Estimates, from a fitted model

# ML-estimated bulk modulus [gigapascals]; ML-estimated modulus of rigidity [GPa]
Sn3C0.05N3.95 160 90
NbSi 200 110
EuMg2Zn6As6 59 35
MgCu3 100 38
CaSmO3 120 57
BH2C4N4 12 5.3
Ge9Ir2 120 63
Sr(NH3)2O2 26 15